Estimated by a model fitted to DFT

| compound | functional | remark | work of separation [J/m²] |
|---|---|---|---|
| I4/mcm Mo5Ge3(110) on P21/c MoO2(010) | ML-predicted r2SCAN+rVV10 | - | 2.2 |
| cubic SrZrO<sub>3</sub>(110)/hexagonal AlN(10-10) junction | ML-predicted r2SCAN+rVV10 | - | 2.1 |
| tetragonal WSi<sub>2</sub>(110)/orthorhombic MoO<sub>3</sub>(100) junction | ML-predicted r2SCAN+rVV10 | this method failed a lab check: work of separation | 1.7 |
| F-43m DyNiSb(100) on R-3m NaRhO2(10-14) | ML-predicted r2SCAN+rVV10 | - | 2.2 |
| Pnma Nb2C(011) on Pm-3m CoAl(110) | ML-predicted r2SCAN+rVV10 | - | 2.9 |
| cubic Nb<sub>3</sub>Sn(110)/B2 YAg(100) junction | ML-predicted r2SCAN+rVV10 | - | 3 |
| Fd-3m ZrW2(110) on I4/mmm Sr2ZnN2(001) | ML-predicted r2SCAN+rVV10 | this method failed a lab check: work of separation | 2.7 |
| rhombohedral Ni<sub>3</sub>C(10-14)/cubic FeSi(100) junction | ML-predicted r2SCAN+rVV10 | this method failed a lab check: work of separation | 4.2 |
| Pnma SrNbO3(100) on Fm-3m Li2S(110) | ML-predicted r2SCAN+rVV10 | this method failed a lab check: work of separation | 1.3 |
| cubic BaSnO<sub>3</sub>(100)/palmierite-type Ba<sub>3</sub>V<sub>2</sub>O<sub>8</sub>(0001) junction | ML-predicted r2SCAN+rVV10 | - | 0.8 |
| hexagonal ZrNi<sub>3</sub>(10-10)/hexagonal Hf<sub>2</sub>S(10-12) junction | ML-predicted r2SCAN+rVV10 | - | 4.2 |
| AuCu3-type TmIn<sub>3</sub>(111)/bcc W(110) junction | ML-predicted r2SCAN+rVV10 | - | 3.2 |
| trigonal SrZn<sub>2</sub>P<sub>2</sub>(0001)/rhombohedral InSe(0001) junction | ML-predicted r2SCAN+rVV10 | - | 0.5 |
| WC-type ZrTe(10-10)/wurtz-stannite Cu<sub>2</sub>ZnSiS<sub>4</sub>(010) junction | ML-predicted r2SCAN+rVV10 | this method failed a lab check: work of separation | 0.3 |
| cubic RbAu(110)/hexagonal perovskite Ba<sub>5</sub>Nb<sub>4</sub>O<sub>15</sub>(0001) junction | ML-predicted r2SCAN+rVV10 | - | 0.6 |
| rutile RuO<sub>2</sub>(100)/L12 VIr<sub>3</sub>(110) junction | ML-predicted r2SCAN+rVV10 | - | 3.4 |